Estimates for ideal, clean interfaces

compound, method, separation work [J/m²]
CoPt(101) covered by HoRh(100), ML-estimated r2SCAN+rVV10, 3.93